Estimated by a model fitted to DFT

crystal & space group & system & theory & result \\
\hline
sapphire (Al2O3) & - & nearest-neighbour pair of a single C interstitial and Ti at a site normally held by Al & ML-HSE06 & binding energy (positive if they attract) (Ti_Al(+1) + C_i(+4) → Ti_Al–C_i(+5)) -1.69 eV \\
β-SiC & - & Al on Si's site next to interstitial Na & surrogate HSE06 & fixed-charge binding energy for Al_Si(-1) + Na_i(+1) → Al_Si–Na_i(0) 0.65 eV \\
monoclinic HfO2 & P21/c & Hf on O's site next to a vacancy of Hf & surrogate HSE06 & stabilization energy of the pair in Hf_O(+2) + v_Hf(-4) → Hf_O–v_Hf(-2) 5.06 eV \\